compound & symmetry & theory & result \\
\hline
Tm2Au2In & P4/mbm & ML-DFT (r2SCAN) & unscreened plasma frequency 4.3 eV \\
Sc8N7 & Fm-3m, no. 225 & ML-DFT (r2SCAN) & r2SCAN plasma frequency 2.9 eV \\
Zn4Ge5 & P-1, no. 2 & ML-DFT (r2SCAN) & unscreened plasma frequency 4.4 eV \\
Mn2Pd4Si5 & P1, no. 1 & ML-DFT (r2SCAN) & unscreened plasma frequency 2.3 eV \\
Ta3Rb6N3O2 & C2, no. 5 & ML-r2SCAN, from the Fermi surface & directionally averaged Drude plasma energy 1.8 eV \\
NdP2 & Fm-3m, no. 225 & ML-DFT (r2SCAN) & unscreened plasma frequency 5.3 eV \\
Ti4Ni2C3 & P-3m1 & ML-DFT (r2SCAN) & unscreened plasma frequency 2.7 eV \\
Zr3HfSb2AsN & Amm2, no. 38 & ML-DFT (r2SCAN) & unscreened plasma frequency 2.4 eV \\
SnNi5Te2 & I4/mmm, no. 139 & ML-r2SCAN+rVV10 & unscreened plasma frequency 3.3 eV \\
PtCr3C2 & P-6m2, no. 187 & ML-DFT (r2SCAN) & r2SCAN plasma frequency 3.5 eV \\
SnLa6Sb & P4/mmm, no. 123 & ML-DFT (r2SCAN) & unscreened plasma frequency 3.8 eV \\
Pd5PtAs & P4/mmm & ML-DFT (r2SCAN) & unscreened plasma frequency 4.8 eV \\
CoTa8 & I4/mmm, no. 139 & ML-DFT (r2SCAN) & unscreened plasma frequency 4.6 eV \\
Mg3Rh4Al & P-1 & ML-DFT (r2SCAN) & unscreened plasma frequency 5.4 eV \\
Bi3CaIn2 & P21/m, no. 11 & ML-r2SCAN+rVV10 & unscreened plasma frequency 4.1 eV \\
Ru3PtTe8 & P2/c, no. 13 & ML-r2SCAN+rVV10 & unscreened plasma frequency 2.1 eV \\
Ga6In15Al8Ta4Y & P-6m2, no. 187 & ML-DFT (r2SCAN) & unscreened plasma frequency 3.5 eV \\
Pt4Rh3Ni2 & C2/m, no. 12 & ML-DFT (r2SCAN) & unscreened plasma frequency 4.8 eV \\
Ce2YMgCrNi & C2 & ML-DFT (r2SCAN) & unscreened plasma frequency 1.5 eV \\
RuIr4Ga5 & P4/mmm & ML-DFT (r2SCAN) & unscreened plasma frequency 4.8 eV \\
ordered Hf0.5Ti1.5Se & P-3m1, no. 164 & ML-DFT (r2SCAN) & unscreened plasma frequency 2.3 eV \\
Ni7Fe9GeB7 & Cm, no. 8 & ML-DFT (r2SCAN) & unscreened plasma frequency 2.4 eV \\
Ag3Mg6Th2Pr2Ca9 & Cmmm, no. 65 & ML-DFT (r2SCAN) & unscreened plasma frequency 2.2 eV \\
NiCuIrMg & F-43m, no. 216 & ML-DFT (r2SCAN) & unscreened plasma frequency 5.1 eV \\
Re2V13 & P-1, no. 2 & ML-DFT (r2SCAN) & unscreened plasma frequency 4.4 eV \\
W4Pd6Fe4Ta2Hf & Cmmm, no. 65 & ML-DFT (r2SCAN) & unscreened plasma frequency 3.3 eV \\
Be3Co2V2B4 & Fmmm, no. 69 & ML-DFT (r2SCAN) & unscreened plasma frequency 3.0 eV \\
UPtSn & F-43m & ML-DFT (r2SCAN) & unscreened plasma frequency 0.6 eV \\
Fe4CoNi2 & R-3m & ML-DFT (r2SCAN) & unscreened plasma frequency 6.3 eV \\
PtFeMgO6 & P-31c, no. 163 & ML-r2SCAN+U & unscreened plasma frequency 1.2 eV \\
Co2CaC2 & I4/mmm, no. 139 & ML-DFT (r2SCAN) & unscreened plasma frequency 3.8 eV \\
YRuRhSi2 & I-4m2 & ML-r2SCAN, from the Fermi surface & directionally averaged Drude plasma energy 4.9 eV \\